Neural-network predictions for real and hypothetical materials (not simulated directly)

formula & space group & system & method & energy to exchange two nearby atoms [eV] \\
\hline
O6 Pb2 Ru1 Y1 & P2$_{1}$/c, #14 & lead–yttrium anti-site defect pair, charge: 0 & ML-DFT (r2SCAN) & 0.69 \\
Fe1 Ge1 Hf1 & Pnma, #62 & iron–germanium anti-site defect pair, charge: 0 & ML-DFT (r2SCAN) & 2.45 \\
Mo1 Nb1 Ti3 & C2/m, #12 & titanium–niobium anti-site defect pair, charge: 0 & ML-DFT (r2SCAN) & -0.13 \\
Sr3 Zn5 & Cmcm, #63 & zinc–strontium anti-site defect pair, charge: 0 & ML-DFT (r2SCAN) & 2.02 \\
Fe1 K4 Te3 & P1, #1 & potassium–iron anti-site defect pair, charge: 0 & ML-DFT (r2SCAN) & 1.40 \\
Fe3Co6Ni24PdPt4 & Cc & Fe and Ni on each other's sites, charge: 0 & ML-DFT (r2SCAN) & -0.14 \\
Mo2 N4 Sc1 & P6$_{3}$/mmc, #194 & molybdenum–scandium anti-site defect pair, charge: 0 & ML-DFT (r2SCAN) & 1.41 \\
Ag4 Se3 Si3 Sr4 Te9 & P2$_{1}$/c, #14 & silver–tellurium anti-site defect pair, charge: 0 & ML-r2SCAN+rVV10 & 2.23 \\
Ba3Ga3Ge2SbO14 & P321 & Ga and Ge on each other's sites, charge: 0 & ML-DFT (r2SCAN) & 0.77 \\
C4 Hf8 Mn1 S2 Si3 Te3 & P-6m2, #187 & hafnium–sulfur anti-site defect pair, charge: 0 & ML-r2SCAN+rVV10 & 6.15 \\
Ru7 Se16 Ti1 & Immm, #71 & ruthenium–titanium anti-site defect pair, charge: 0 & ML-DFT (r2SCAN) & 0.11 \\
Ge1 Ti3 & P4$_{2}$/n, #86 & germanium–titanium anti-site defect pair, charge: 0 & ML-DFT (r2SCAN) & 2.62 \\
C3 Ir2 Os1 Re1 Ti3 & I4/mmm, #139 & osmium–titanium anti-site defect pair, charge: 0 & ML-DFT (r2SCAN) & 1.37 \\
Ba3 In4 Mg7 & R3m, #160 & indium–barium anti-site defect pair, charge: 0 & ML-DFT (r2SCAN) & 1.38 \\
PrPdTl & P-62m & Pr and Pd on each other's sites, charge: 0 & ML-DFT (r2SCAN) & 2.36 \\
Al1 Zn3 & C2/m, #12 & zinc–aluminum anti-site defect pair, charge: 0 & ML-DFT (r2SCAN) & 0.04 \\
Al3 Sc1 & Pm-3m, #221 & aluminum–scandium anti-site defect pair, charge: 0 & ML-DFT (r2SCAN) & 2.99 \\
Ni12 Sb3 V1 & P4/mmm, #123 & vanadium–nickel anti-site defect pair, charge: 0 & ML-DFT (r2SCAN) & 0.63 \\
Be1 S1 & F-43m, #216 & beryllium–sulfur anti-site defect pair, charge: 0 & ML-DFT (r2SCAN) & 10.43 \\
Y3Mg3PtAl2 & P-62m & Al and Pt on each other's sites, charge: 0 & ML-DFT (r2SCAN) & 0.67 \\
Pt1 V2 & Pa-3, #205 & platinum–vanadium anti-site defect pair, charge: 0 & ML-DFT (r2SCAN) & 1.15 \\
Ag3 Mg4 Zr3 & I-43d, #220 & silver–magnesium anti-site defect pair, charge: 0 & ML-DFT (r2SCAN) & 0.33 \\
O8 Sn1 Sr6 & Fm-3m, #225 & strontium–tin anti-site defect pair, charge: 0 & ML-DFT (r2SCAN) & 2.52 \\
Ga1 Lu1 O4 Zn1 & C2/m, #12 & gallium–zinc anti-site defect pair, charge: 0 & ML-DFT (r2SCAN) & 0.21 \\
Ga1 Pd1 Sc1 & Pnma, #62 & palladium–gallium anti-site defect pair, charge: 0 & ML-DFT (r2SCAN) & 0.90 \\
O5 Ta2 Zn1 & P2$_{1}$/c, #14 & tantalum–zinc anti-site defect pair, charge: 0 & ML-DFT (r2SCAN) & 2.66 \\
As2 Ba1 O8 Pd2 & R-3, #148 & arsenic–palladium anti-site defect pair, charge: 0 & ML-r2SCAN+U & 3.99 \\
Ge1 Mg1 N2 & Pna2$_{1}$, #33 & germanium–magnesium anti-site defect pair, charge: 0 & ML-DFT (r2SCAN) & 2.39 \\
Co1 O6 Se2 Sr1 & P2$_{1}$/c, #14 & strontium–cobalt anti-site defect pair, charge: 0 & ML-DFT (r2SCAN) & 1.73 \\
TlGa3Sb4 & P-43m & Ga and Tl on each other's sites, charge: 0 & ML-r2SCAN+rVV10 & -0.15 \\
HgSe & P3221 & Hg and Se on each other's sites, charge: 0 & ML-r2SCAN+rVV10 & 2.16 \\
Fe1 O6 Rh1 Sr3 & R-3c, #167 & iron–rhodium anti-site defect pair, charge: 0 & ML-r2SCAN+U & 1.24 \\